These calculated values have been blurred a little, so none is exact

HZO (#7), Ti atom occupying a Hf lattice site complexed with a N atom occupying an O lattice site, an ordered alloy by approximate HSE06 => transition level above valence band (+1/-1) 1.99 eV